- amorphous lead zirconium oxide (Pb0.87Zr0.13O1.13): ML-r²SCAN (remark: a learned potential made the glass) static dielectric constant 20.0
- Nb3Pt contact to AlGaN2 (000-1): ML-r2SCAN with HSE06 band edges (remark: this method failed a lab check) electron barrier 1.79 eV
- Na4Y3TcP13O41 (space group C2/m), substitutional molybdenum on the sodium site, in the growth limit that most favours this defect: ML-r2SCAN with HSE06 band edges (remark: further charges may be stable) formation energy with Fermi level in mid gap 2.73 eV
- ZnNiFeGaO5 (space group P-1): ML-r2SCAN+U and HSE06 electronic permittivity 4.35
- cubic rubidium fluoride (100)/orthorhombic LaAsTe (101) junction: ML-r2SCAN+rVV10 with HSE06 band edges valence offset (film less substrate) -5.36 eV
- ScHfFeMn (space group P4mm): ML-r²SCAN plasma frequency 3.87 eV
- bilayer CdOI2: ML-r2SCAN+rVV10 (remark: this method failed a lab check) work of separation 0.227 J/m²
- Al4SbAs3 (space group P-43m), at 300 K: ML-r2SCAN+rVV10 isotopically pure lattice thermal conductivity 55 W/(m K)
- Mg2V3Mo (space group R-3m): ML-r²SCAN predicted band gap 0.00 eV
- Na2(OH)I (space group Pnma), iodine-site vacancy: ML-r2SCAN with HSE06 band edges (remark: further charges may be stable) transition level above valence band (+1/0) 3.71 eV
- (100)-oriented Cs2KAsTe3 surface (space group C2/c): ML-r2SCAN+rVV10 surface energy 0.23 J/m2
- Cs3SrPb2F9 (space group P-3m1), W on Sr's site, in the growth that favours it most: ML-r2SCAN with HSE06 band edges (remark: further charges may be stable) formation energy with Fermi level in mid gap 1.56 eV
- ZnFe4Ir13Rh2 (space group R-3m): ML-r²SCAN plasma frequency 3.63 eV
- largely disordered AlIr on amorphous ZrO2: ML-r²SCAN (remark: a learned potential made the glass) unrelaxed work of separation 3.27 J/m²
- amorphous Sn63La37 oxide: ML-r²SCAN (remark: a learned potential made the glass) formation energy -2.46 eV/atom
- Ba0.5Pb0.5SnO3/KNbO3 on PbTiO3(001): an ML model of a dielectric-dependent hybrid + spin-orbit coupling (remark: this method failed a lab check) electron barrier from the first layer into the second -0.47 eV